ML estimates for known or invented materials (not simulated directly):

compound, space group, case, theory, result
fcc gallium, -, dilute solid solution of manganese, ML-DFT (r2SCAN), heat of solution from its element -0.29 eV
orthorhombic Ir1 P1 Sm1, "Pnma, #62", -, ML-DFT (r2SCAN), phonon-limited resistivity at 300 K 103 μΩ cm